triclinic SrCuS2O8 (P-1) was studied in ML-r²SCAN and HSE06, where its static dielectric constant equals 8.3.
Within ML-r²SCAN+U and PBEsol+U, monoclinic V4MnNiO12 (C2) is found to have a static dielectric constant of 10.1.
Within ML-r²SCAN and r²SCAN+rVV10, tetragonal Tl6OI4 (P4/mnc) is found to have a static dielectric constant of 18.8.
tetragonal Mn8SiGeSe4 (I4/mmm) was studied in ML-r²SCANh, where its static dielectric constant equals 12.2.
Within ML-DFT-r2SCAN, Hf7TiSn8O32 (Fmmm) is found to have a static dielectric constant of 19.7.
Within ML-r²SCAN and r²SCAN+rVV10, tetragonal AuAgK2Cl6 (I4/mmm) is found to have a static dielectric constant of 13.7.
Within ML-DFT-r2SCAN, RbTl2MgF5 (P1) is found to have a static dielectric constant of 17.4.
Within ML-r²SCANh, triclinic TiZr3O8 (P1) is found to have a static dielectric constant of 25.3.
trigonal InAcBa7As4O20 (P321) was studied in ML-DFT-r2SCAN, where its static dielectric constant equals 16.9.
orthorhombic Ga2Ru (Fddd) was studied in ML-DFT-r2SCAN, where its static dielectric constant equals 61.7.
Within ML-r²SCAN and r²SCAN+rVV10, monoclinic NpCeRb2S4 (P2/m) is found to have a static dielectric constant of 11.9.
Within ML-r²SCAN and r²SCAN+rVV10, Sb2SiS6 (P-4) is found to have a static dielectric constant of 16.7.